Neural-network predictions for possibly hypothetical materials

| Formula | Functional | Remark | Effective work function [eV] |
|---|---|---|---|
| Ca on amorphous Al2O3 | ML-DFT-r2SCAN | a learned potential made the glass; this method failed a lab check | 3.26 |
| crystalline HfN gate electrode on a-HfO₂ | ML-DFT-r2SCAN | a learned potential made the glass; this method failed a lab check | 3.55 |
| crystalline Ta₃Cd gate electrode on a-HfO₂ | ML-DFT-r2SCAN | a learned potential made the glass; this method failed a lab check | 3.72 |
| HfSc gate electrode on a-ZrO₂ | ML-DFT-r2SCAN | a learned potential made the glass; this method failed a lab check | 3.63 |
| largely disordered SrZr gate electrode on a-ZrO₂ | ML-DFT-r2SCAN | a learned potential made the glass; this method failed a lab check | 3.52 |
| largely disordered BeIr gate electrode on a-HfO₂ | ML-DFT-r2SCAN | a learned potential made the glass; this method failed a lab check | 4.34 |
| Pt3Rh on amorphous HfO2 | ML-DFT-r2SCAN | a learned potential made the glass; this method failed a lab check | 5.06 |
| crystalline WZrN₂ gate electrode on a-ZrO₂ | ML-DFT-r2SCAN | a learned potential made the glass; this method failed a lab check | 4.16 |
| Ag3Sr on amorphous Al2O3 | ML-DFT-r2SCAN | a learned potential made the glass; this method failed a lab check | 3.36 |
| crystalline ScVN₂ gate electrode on a-HfO₂, with 4.5 O/nm² at the interface | ML-DFT-r2SCAN | a learned potential made the glass; this method failed a lab check | 4.78 |
| Sc₃Nb gate electrode on a-HfSiO₄ | ML-DFT-r2SCAN | a learned potential made the glass; this method failed a lab check | 3.72 |
| CoNb gate electrode on a-HfO₂ | ML-DFT-r2SCAN | a learned potential made the glass; this method failed a lab check | 3.82 |